Machine-learning estimates, not calculations

{"formula": "Fm-3m MnS(100) on P-3m1 SrMg2N2(10-11)", "xc": "estimated r2SCAN+rVV10", "work of separation [J/m²]": 1.02}
{"formula": "orthorhombic SrSn(010) deposited on tetragonal Gd2BiO2(103)", "xc": "estimated r2SCAN+rVV10", "work of separation [J/m²]": 0.9}
{"formula": "fluorite-structured BaF2(110) with a Ta(110) overlayer", "xc": "estimated r2SCAN+rVV10", "remark": "this method failed a lab check: a work of adhesion's change between two substrates", "work of separation [J/m²]": 0.69}
{"formula": "tetragonal Mo5Si3(101) deposited on cubic InAs(110)", "xc": "estimated r2SCAN+rVV10", "remark": "this method failed a lab check: work of separation", "work of separation [J/m²]": 2.16}
{"formula": "cubic Ni3Ge(110) deposited on tetragonal Hf3Si2(110)", "xc": "estimated r2SCAN+rVV10", "work of separation [J/m²]": 5.52}
{"formula": "tetragonal Mo2N(001) deposited on orthorhombic YF3(010)", "xc": "estimated r2SCAN+rVV10", "remark": "this method failed a lab check: work of separation", "work of separation [J/m²]": 0.79}
{"formula": "P6/mmm YGa2(0001) on Fm-3m HfO2(111)", "xc": "estimated r2SCAN+rVV10", "remark": "this method failed a lab check: work of separation", "work of separation [J/m²]": 1.49}
{"formula": "hexagonal YbSi2(10-11) deposited on rhombohedral HgIn(10-14)", "xc": "estimated r2SCAN+rVV10", "work of separation [J/m²]": 1.13}
{"formula": "orthorhombic Y3Ge4(001) deposited on tetragonal FePt(100)", "xc": "estimated r2SCAN+rVV10", "work of separation [J/m²]": 3.6}
{"formula": "cubic YPtSb(110) deposited on tetragonal InGaP2(112) [zincblende (110)]", "xc": "estimated r2SCAN+rVV10", "work of separation [J/m²]": 1.26}
{"formula": "cubic NiO(100) deposited on tetragonal PbBrF(001)", "xc": "estimated r2SCAN+rVV10", "work of separation [J/m²]": 0.48}
{"formula": "cubic Fe3O4(100) deposited on cubic Co2FeAl(100)", "xc": "estimated r2SCAN+rVV10", "work of separation [J/m²]": 3.22}
{"formula": "cubic Ta(110) deposited on cubic CsF(100)", "xc": "estimated r2SCAN+rVV10", "remark": "this method failed a lab check: work of separation", "work of separation [J/m²]": 0.56}
{"formula": "Pmmn RuB2(100) on P-3m1 SrMg2Sb2(0001)", "xc": "estimated r2SCAN+rVV10", "remark": "this method failed a lab check: work of separation", "work of separation [J/m²]": 1.71}
{"formula": "P-6m2 WC(11-20) on I4/mcm BaTe2(112)", "xc": "estimated r2SCAN+rVV10", "remark": "this method failed a lab check: work of separation", "work of separation [J/m²]": 1.76}
{"formula": "tetragonal TaNi2(110) deposited on tetragonal Zr5Te4(110)", "xc": "estimated r2SCAN+rVV10", "work of separation [J/m²]": 1.95}